Estimates, from a fitted model

ML-estimated electron affinity EA [eV]:
Ba$_{2}$Nd$_{6}$Fe$_{4}$S$_{17}$: 4.28
Al$_{3}$Cd$_{3}$As$_{5}$: 3.92
Ca2BeZnTe4: 3.42
CsAg: 1.68
Nb0.4Ru0.6S1.92: 4.82
Ge$_{4}$S$_{5}$: 3.97
BaAg$_{2}$TiO$_{4}$: 2.97
Zn$_{1.8}$Sn$_{0.2}$N$_{2}$: 3.86
LiSi2: 3.36
CaCu$_{2}$GeS$_{4}$: 3.20
Ba$_{2}$GeTe$_{2}$S$_{2}$: 3.17
Ga$_{1.92}$Sm$_{0.08}$O$_{3}$: 3.95
NaZnN: 2.73
Zr0.98Hf0.02Se2: 5.10
ScBr3 (space group R-3): 3.76
BaCs$_{2}$GeS$_{4}$: 1.82